ML estimates for known or invented materials

ML-hybrid DFT (HSE06) run on Ba2MgO2F2 (C2), (100) surface, from the bulk band edges finished: VBM depth below vacuum = 4.42 eV
ML-r²SCAN+rVV10 run on RbHoS2(0001) deposited on ZnO(0001)B, lattice match 2 (remark: this method failed a lab check) finished: work per unit area to separate the interface into two free surfaces = 0.73 J m-2